Crystal; Functional; Remark; Result
GaSb/GaAs0.25Sb0.75 interface grown on GaAs0.1875Sb0.8125(001); ML-HSE06 + spin-orbit coupling; this method failed a lab check; valence band offset ΔE_v (positive if lower in GaAs0.25Sb0.75) 0.15 eV
Zn0.3125Cd0.6875S/In0.125Al0.875As interface grown on AlSb(001); ML-HSE06 + spin-orbit coupling; this method failed a lab check; valence band offset ΔE_v (positive if lower in In0.125Al0.875As) -0.95 eV
MgSe/In0.4375Al0.5625Sb interface grown on In0.5Al0.5P(001); ML-HSE06 + spin-orbit coupling; this method failed a lab check; valence band offset ΔE_v (positive if lower in In0.4375Al0.5625Sb) -2.49 eV
In0.9375Ga0.0625P/Zn0.875Mg0.125S0.3125Te0.6875 interface grown on InP(001); ML-HSE06 + spin-orbit coupling; this method failed a lab check; valence band offset ΔE_v (positive if lower in Zn0.875Mg0.125S0.3125Te0.6875) -0.17 eV
GaAs/Al0.3125Ga0.6875P interface grown on GaAs(001); ML-HSE06 + spin-orbit coupling; this method failed a lab check; valence band offset ΔE_v (positive if lower in Al0.3125Ga0.6875P) 0.48 eV
Ge0.875Sn0.125/Si0.15625Ge0.84375 interface grown on Ge(110); ML-HSE06 + spin-orbit coupling; this method failed a lab check; valence band offset ΔE_v (positive if lower in Si0.15625Ge0.84375) 0.38 eV
GaAs0.125P0.875/Al0.3125Ga0.6875As interface grown on GaAs(001); ML-HSE06 + spin-orbit coupling; this method failed a lab check; valence band offset ΔE_v (positive if lower in Al0.3125Ga0.6875As) -0.06 eV
AlAs0.0625P0.9375/GaP interface grown on Ge(110); ML-HSE06 + spin-orbit coupling; this method failed a lab check; valence band offset ΔE_v (positive if lower in GaP) -0.57 eV